Estimates, from a fitted model

# ML-estimated band gap [eV]; ML-estimated shear modulus μ [GPa]; ML-estimated volume per atom [Å^3]; ML-estimated bulk modulus [GPa]; ML-estimated room-temperature thermal conductivity [W/(cm K)]
NdV₀.₉₂Ga₀.₀₈O₄ 3.51, 45.5, 14.26, 120, 0.056
Cd₃I₂O₂ (Imma) 2.64, 15.9, 23.1, 42, 0.0140
KAlCd₂O₄ 3.18, 30.9, 14.63, 90, 0.0354
Bi₂Se₀.₄W₀.₆I₂O₁₁ 3.37, 23.5, 14.92, 50, 0.0084
SrSmAgO₃ 3.26, 39.2, 16.75, 90, 0.0188
Mg₀.₀₅Ge₀.₉₅Cl₂ 3.86, 8.7, 26.0, 19, 0.0114
Cd₃Ag₂Sn₁.₆Si₀.₄Se₈ 1.40, 14.6, 27.2, 42, 0.0059
Li2La2SiSe6 2.50, 23.8, 24.1, 44, 0.0089